KLi3Ti3Tl2Br18 (P-1, triclinic) by ML-r2SCAN+rVV10 → electron effective mass 6.4 mₑ
Ti3CrRh2 (Pm, monoclinic) by ML-r2SCAN meta-GGA → heat of formation -0.55 eV atom⁻¹
silicon/a-SiTiO4 interface by ML-r2SCAN with hybrid band edges (remark: a learned potential made the glass; this method failed a lab check) → conduction-band offset (insulator minus the semiconductor) 0.88 eV
ruthenium dioxide (100)–copper(001) interface by ML-r2SCAN+rVV10 (remark: this method failed a lab check) → W_sep 2.05 J/m^2